Estimates for ideal, clean interfaces

ML-estimated r2SCAN+rVV10 run on silicon(110) deposited on zinc-blende boron nitride (110) finished: work of separation = 1.1 J/m²
ML-estimated r2SCAN+rVV10 run on I4/mcm CuAl2(110) on Fm-3m HoTe(100) finished: work of separation = 1.4 J/m²
ML-estimated r2SCAN+rVV10 run on mercury polonide (100) deposited on sodium lutetium sulfide (10-14) (remark: this method failed a lab check: work of separation) finished: work of separation = 0.5 J/m²
ML-estimated r2SCAN+rVV10 run on Nb5Te4(100) deposited on iron trigallide (101) (remark: this method failed a lab check: work of separation) finished: work of separation = 1.3 J/m²
ML-estimated r2SCAN+rVV10 run on I4/mcm Hf2Ge(211) on P4/mmm BaNb4O6(100) finished: work of separation = 2.8 J/m²
ML-estimated r2SCAN+rVV10 run on SiC2N4(111) deposited on magnesium stannide (111) finished: work of separation = 1.1 J/m²
ML-estimated r2SCAN+rVV10 run on Co2MnGe(110) deposited on FeNi(100) finished: work of separation = 4.4 J/m²
ML-estimated r2SCAN+rVV10 run on ScRh3(111) deposited on bismuth oxyiodide (001) (remark: this method failed a lab check: work of separation) finished: work of separation = 1 J/m²
ML-estimated r2SCAN+rVV10 run on magnesium(10-10) deposited on ZrPtGe(001) finished: work of separation = 2.8 J/m²
ML-estimated r2SCAN+rVV10 run on Pd3Te2(010) deposited on copper scandium oxide (11-20) (remark: this method failed a lab check: work of separation) finished: work of separation = 0.9 J/m²
ML-estimated r2SCAN+rVV10 run on LaRh2(110) deposited on ErMg(110) finished: work of separation = 3.2 J/m²
ML-estimated r2SCAN+rVV10 run on P6222 NbGe2(10-10) on Cmc21 Sr2Nb2O7(010) (remark: this method failed a lab check: work of separation) finished: work of separation = 1.1 J/m²
ML-estimated r2SCAN+rVV10 run on tantalum nitride (11-20) [P-62m] deposited on SrHg(110) finished: work of separation = 1.7 J/m²
ML-estimated r2SCAN+rVV10 run on Pnma YCuS2(001) on P-3m1 Nd2O2S(0001) finished: work of separation = 0.7 J/m²
ML-estimated r2SCAN+rVV10 run on Co2MnSi(111) deposited on MgAl2Se4(0001) (remark: this method failed a lab check: work of separation) finished: work of separation = 0.8 J/m²
ML-estimated r2SCAN+rVV10 run on Al(001) on PtCoO2(01−12) (delafossite structure) (remark: this method has passed no lab check, and failed one on pairs that react) finished: work of separation = 3 J/m²